formula; space group; case; method; ionisation energy [eV]
RbCrTeP2Se3S6; R3m; (02-21) surface, from the bulk band edges; ML-hybrid DFT (HSE06); 6.07